compound & space group & theory & result \\
\hline
K$_4$MgP$_2$ & P42$_1$2 & ML-r²SCAN+rVV10 and r²SCAN & frequency ω of the strongest infrared-active mode 292 cm^-1 \\
LuVSb$_3$ & I4/mmm & ML-r2SCAN meta-GGA & 44 component of the elastic stiffness tensor in Voigt notation 29.1 GPa \\
HfGa$_7$Si$_2$ & I4/mmm & ML-r2SCAN meta-GGA & interband ε$_2$ averaged over 800–2500 nm 72.7 \\
AgNb$_2$SbO$_8$ & Pnma & ML-r²SCAN shifted to the HSE06 gap & zero-frequency electronic refractive index 2.13 \\
C$_4$H$_4$CuTa$_3$O$_3$ & P2$_1$/m & ML-r²SCAN+rVV10 & estimated slope of E$_g$ versus the natural logarithm of volume 0.54 eV \\
Cu$_3$CdFe$_4$O$_{12}$ & Im$\bar{3}$ & ML-r²SCAN+U & minimum reflectance of the dip 24.7 % \\
Ba$_2$Ag$_4$ZnSn$_3$ & P$\bar{4}$m2 & ML-r2SCAN meta-GGA & E$_{coh}$ per atom 3.02 eV/atom \\
Ti$_4$VZn$_3$ & Pmma & ML-r2SCAN meta-GGA & highest spin moment in any atom-centred sphere 1.94 μ_B \\
Cmcm FeAl6(001) on Imma MgB7(011) & - & ML-r²SCAN+rVV10 & interface dipole -0.38 eV \\
Li8H4F4Na2O4 & C2/c & ML-r²SCAN+rVV10 shifted to the HSE06 gap & birefringence at 589 nm 0.032 \\
Zn$_2$Cr$_6$CuPt$_2$O$_{18}$ & P$\bar{3}$m1 & ML-r²SCAN+U & spin polarization of the current 100 % \\
EuTaF$_7$ & P2$_1$/m & ML-r²SCAN shifted to the HSE06 gap & estimated absorption onset energy minus bandgap 0.000 eV \\